# Estimates from a network trained on simulations for real and hypothetical materials (not simulated directly)

Sc5Ir3 (P63/mcm), (11-22) surface; ML-r2SCAN meta-GGA; workfunction: 3.4 eV